# Predictions of a model fitted to DFT for materials that may not exist (not simulated directly)

MoB/diamond(001) Schottky contact by ML-r2SCAN meta-GGA → interfacial energy γ 4.64 J/m²
C₆H₄Ni₂N₄Al₂ (P1) by ML-r2SCAN+rVV10 → bulk modulus B 24.5 GPa
Cu3Sn2Si3P6 (I-43m), (110) surface by ML-r2SCAN+rVV10 → surface energy γ 1.12 J/m²
Co₂Ta₃Hf (Fmm2) by ML-r2SCAN meta-GGA → plasma energy 2.83 eV
IrY₃O₆ (R3̄), Ir_Y defect by ML-r2SCAN with HSE06 band edges (remark: further charges may be stable) → E(0/-) - E_VBM 1.23 eV
TiAl₂HgSb₄ (I4̄2m), (102) facet by ML-r2SCAN+rVV10 → ionization potential 4.96 eV
Rb2Cr3Te4I9 (C2/c) by ML-r2SCAN+rVV10 → modulus of elasticity in shear 7.0 GPa
Ag₃Sn/GaN(0001̄) Schottky contact by ML-r2SCAN meta-GGA → interfacial energy γ 1.32 J/m²
Ba2CaRhV2F14 (C2/c) by ML-r2SCAN+U → formation energy per atom -3.44 eV atom⁻¹
Bi-II, dilute La impurity by ML-r2SCAN+rVV10 → dissolution energy from the elemental solute -1.79 eV
CaWO₄(001)/K₂HgO₂(001) interface by ML-r2SCAN+rVV10 (remark: this method failed a lab check) → separation work 0.39 J/m²
BiTmTe₃ (P2₁/m), Li_Bi defect, in the growth regime where the defect forms most readily by ML-r2SCAN+rVV10 with HSE06 band edges (remark: further charges may be stable) → defect formation energy at mid-gap 0.25 eV